{"formula": "Ti6BeCdN2", "sg": "F-43m, #216", "xc": "ML-r2SCAN", "phonon-limited resistivity at 300 K [μΩ cm]": 72}